Estimates, from a fitted model

Columns: ML-estimated Debye temperature [kelvin]; ML-estimated atomic volume [Å³]; ML-estimated bulk modulus [GPa]; ML-estimated thermal conductivity [W/(cm K)]; ML-estimated elastic modulus [GPa]
CuRh2Se3.8Te0.2 | 194, 19.3, 95, 0.0177, 64
Ge<sub>2</sub>Rh | 340, 15.9, 151, 0.152, 154
Sr<sub>10</sub>B<sub>6</sub>Ge<sub>16</sub>O<sub>51</sub> | 456, 12.7, 102, 0.0198, 125
MnLaGe<sub>2</sub> (Immm, #71) | 291, 20, 82, 0.0397, 110
ZrAs<sub>2</sub>Pt<sub>2</sub> | 218, 17.2, 155, 0.077, 102
La2.8Nd0.2Ni2B2N2.9 | 330, 14.3, 138, 0.136, 165
Ba<sub>0.56</sub>Sr<sub>0.44</sub>Pb<sub>3</sub> | 128, 32, 35.0, 0.107, 45.7
Cr<sub>3</sub>Sb | 369, 14.6, 115, 0.058, 168
LaC<sub>9</sub>Ge<sub>4</sub> | 500, 13.1, 118, 0.222, 186
VCo2Pd | 456, 12.3, 207, 0.261, 261
S<sub>3</sub>Sb<sub>7</sub> | 210, 27, 39.9, 0.0117, 50.0
Ag0.93P0.07 | 207, 17.0, 97, 0.81, 84
LaSi<sub>3</sub>Ge | 371, 20, 88, 0.219, 117
Ba₀.₅Sr₁.₅NdCu₃O₆.₈₅ | 408, 13.0, 115, 0.056, 166
YCr3Ru4F12 | 384, 12.5, 103, 0.0248, 116
STcSi | 496, 15.2, 153, 0.096, 244
Ho3Sn13Rh4 | 247, 22, 92, 0.117, 111
Ti<sub>0.9</sub>Nb<sub>0.1</sub> | 315, 17.6, 105, 0.121, 99
TiVGe | 454, 15.1, 139, 0.146, 213
Gd15Ta2In12Ni6Pd6 | 222, 22, 80, 0.099, 95
CoNbTi | 370, 14.9, 179, 0.149, 178
KCa(FeHf)<sub>4</sub> | 230, 21, 64, 0.069, 82
Na<sub>2</sub>CoH<sub>4</sub>Te<sub>2</sub>O<sub>10</sub> | 414, 10.5, 61, 0.0206, 81
Ti<sub>3</sub>Al<sub>0.12</sub>Ga<sub>0.88</sub> | 436, 16.6, 112, 0.070, 149
MgGdPb | 203, 27, 52, 0.0324, 74
Ce<sub>4</sub>Co<sub>0.6</sub>Ru<sub>1.4</sub>In<sub>0.986</sub>Ge<sub>4</sub> | 238, 22, 79, 0.0135, 110
Nb<sub>0.2241</sub>V<sub>0.0249</sub>W<sub>0.807</sub>Rh<sub>1.944</sub> | 408, 14.3, 294, 0.267, 382
Sr0.15Ca0.85Sc2Ge2 | 371, 23, 69, 0.0255, 112
NbScGe | 365, 18.6, 119, 0.152, 173
Mg<sub>4</sub>SbSi<sub>3</sub> | 373, 22, 52, 0.0331, 71
RuCu<sub>3</sub> | 341, 12.3, 174, 0.336, 164
AsAu<sub>2</sub> | 166, 18.6, 109, 0.225, 64